MnTiO3(0001) [R-3]/RbLuSe2(10-14) [R-3m] / ML-r2SCAN+rVV10 with HSE06 band edges / band offset VBM(MnTiO3) − VBM(RbLuSe2): -1.03 eV
UNa2GeO6(100) surface (P4_2/m) / ML-r²SCAN / ionization energy: 5.90 eV
amorphous As60La40 oxide / an ML model of a learned potential / ρ: 4.81 g/cc
Mo2Co29Sc6Mg3 (P4_2/mnm) / ML-r²SCAN / free-carrier plasma frequency: 2.54 eV
Zn3IrRh2Y3(10-10) surface (P-62m) / ML-r²SCAN / r2SCAN-calculated adsorption energy E_ads for CH3: 0.20 eV
SbNaF6 (R-3) / ML-r²SCAN / electronic dielectric constant: 1.92
Hf2Sc2As3(100) surface (C2/m) / ML-RPBE / ΔE_N (RPBE): -1.97 eV
ordered AgIn0.5Al0.5O2 (P-3m1), Sn_In / ML-DD-RSH-CAM (remark: further charges may be stable) / transition level ε(1+/0) measured from the VBM: 2.72 eV